Machine-learning estimates, not calculations

| crystal | symmetry | system | theory | result |
|---|---|---|---|---|
| silicon | - | interstitial Na directly beside Cr at an interstitial site | ML-HSE06 | binding energy in the neutral charge state 0.3 eV |
| monoclinic ZrO2 | P21/c | Ti on the Zr sublattice next to an interstitial Fe atom | ML-estimated HSE06 | binding energy of the pair in charge state 0 0.7 eV |